Properties predicted by machine learning for real and hypothetical materials

[ML-r2SCAN, quasi-harmonic to first order] tetragonal Sr₂GeO₄ (space group I4/mmm, no. 139): αV/3 at room temperature (r2SCAN) = 10.5 ×10⁻⁶ K⁻¹
[ML-r2SCAN] cubic Bi₄Mn₆O₁₉ (space group I23, no. 197): average linear thermal expansion coefficient at room temperature = 9.1 ×10⁻⁶ K⁻¹
[ML-r2SCAN] Zr2GaN (space group P63/mmc): average linear thermal expansion coefficient at room temperature = 8.0 ×10⁻⁶ K⁻¹
[ML-r2SCAN, quasi-harmonic to first order] cubic TiCoRuZn (space group F4̄3m, no. 216): αV/3 at room temperature (r2SCAN) = 9.9 ×10⁻⁶ K⁻¹
[ML-r2SCAN] rhombohedral BiAuO₃ (space group R3c, no. 161): average linear thermal expansion coefficient at room temperature = 9.3 ×10⁻⁶ K⁻¹
[ML-r2SCAN, quasi-harmonic to first order] Nb6CuO (space group Pm-3): αV/3 at room temperature (r2SCAN) = 7.1 ×10⁻⁶ K⁻¹
[ML-r2SCAN+rVV10, quasi-harmonic to first order] Cs8Sn4Se9S3 (space group C2/m): αV/3 at room temperature (r2SCAN) = 27.3 ×10⁻⁶ K⁻¹
[ML-r2SCAN, quasi-harmonic to first order] cubic Ta₃V₂WC (space group Fd3̄m, no. 227): αV/3 at room temperature (r2SCAN) = 5.2 ×10⁻⁶ K⁻¹
[ML-r2SCAN, quasi-harmonic to first order] MgZrNbGe (space group Amm2): αV/3 at room temperature (r2SCAN) = 9.3 ×10⁻⁶ K⁻¹
[ML-r2SCAN] Zr2Au4C5 (space group R-3m): average linear thermal expansion coefficient at room temperature = 9.1 ×10⁻⁶ K⁻¹
[ML-r2SCAN, quasi-harmonic to first order] rhombohedral MgAuAl₄Ge₂ (space group R3̄m, no. 166): αV/3 at room temperature (r2SCAN) = 12.6 ×10⁻⁶ K⁻¹
[ML-r2SCAN, quasi-harmonic to first order] rhombohedral Li₄AgCl₅ (space group R3̄m, no. 166): αV/3 at room temperature (r2SCAN) = 37.8 ×10⁻⁶ K⁻¹
[ML-r2SCAN] tetragonal LaRh₂Ge₂ (space group I4/mmm, no. 139): average linear thermal expansion coefficient at room temperature = 9.9 ×10⁻⁶ K⁻¹
[ML-r2SCAN] orthorhombic Ba₆HfTiO₁₀ (space group Cmmm, no. 65): average linear thermal expansion coefficient at room temperature = 12.2 ×10⁻⁶ K⁻¹
[ML-r2SCAN] rhombohedral BaRh (space group R3̄m, no. 166): average linear thermal expansion coefficient at room temperature = 14.4 ×10⁻⁶ K⁻¹
[ML-r2SCAN, quasi-harmonic to first order] monoclinic GaBi₂V₃O₁₂ (space group C2, no. 5): αV/3 at room temperature (r2SCAN) = 8.5 ×10⁻⁶ K⁻¹
[ML-r2SCAN, quasi-harmonic to first order] V3Co (space group Pm-3n): αV/3 at room temperature (r2SCAN) = 6.6 ×10⁻⁶ K⁻¹
[ML-r2SCAN, quasi-harmonic to first order] cubic Fe₃Zn₃Ge₄ (space group Im3̄m, no. 229): αV/3 at room temperature (r2SCAN) = 16.4 ×10⁻⁶ K⁻¹
[ML-r2SCAN, quasi-harmonic to first order] cubic AgPd (space group Pm3̄m, no. 221): αV/3 at room temperature (r2SCAN) = 15.5 ×10⁻⁶ K⁻¹
[ML-r2SCAN+rVV10, quasi-harmonic to first order] hexagonal PaHf (space group P6̄m2, no. 187): αV/3 at room temperature (r2SCAN) = 7.3 ×10⁻⁶ K⁻¹
[ML-r2SCAN, quasi-harmonic to first order] tetragonal Mo₈Si₁₅As (space group P4mm, no. 99): αV/3 at room temperature (r2SCAN) = 7.2 ×10⁻⁶ K⁻¹
[ML-r2SCAN] tetragonal PdAsS₂ (space group I4̄2d, no. 122): average linear thermal expansion coefficient at room temperature = 8.7 ×10⁻⁶ K⁻¹
[ML-r2SCAN] orthorhombic LaSiGe₂ (space group Cmcm, no. 63): average linear thermal expansion coefficient at room temperature = 14.8 ×10⁻⁶ K⁻¹
[ML-r2SCAN] In2WO4 (space group I4/mmm): average linear thermal expansion coefficient at room temperature = 15.7 ×10⁻⁶ K⁻¹